Crystal  Symmetry  Theory  Remark  Result
Ga₄In₂Sr₃  C2/m  ML-r²SCAN  -  formation energy per atom -0.5 eV atom⁻¹
bilayer Nb₂Te₆I  -  ML-r²SCAN+rVV10  this method failed a lab check  interfacial work of separation 0.31 J/m^2
monolayer MoS2 on NbC(100)  -  ML-r²SCAN+rVV10  -  work of separation without relaxation 0.7 J/m^2
MnH₂F₄  Fddd  ML-r²SCAN+U  -  average electron effective mass 0.6 mₑ
Li3AlS2  P-3m1  ML-GW (G₀W₀@HSE06)  -  predicted E_gap 1.7 eV
AlGa₃La₃  C2/m  ML-r²SCAN  -  predicted E_gap 0.0 eV
Ca5Np3Mn3Ti5O24  P1  ML-r²SCAN+U  -  effective mass (holes) 17 mₑ
Nb₃Ta₂Te₄  C2/m  ML-r²SCAN  -  predicted E_gap 0.0 eV
NbPd₃/In₂AsP(110) contact  -  ML-r²SCAN  -  interface energy 0.4 J/m^2
Zr₄Ba₃  I4/mmm  ML-r²SCAN  -  Drude plasma energy ħΩ_p 2.4 eV
Li2S3  Cmc21  ML-r²SCAN+rVV10  -  effective mass (holes) 1.6 mₑ
C₁₀H₁₁N₃O₅  P1̄  ML-r²SCAN+rVV10  -  formation energy per atom -0.3 eV atom⁻¹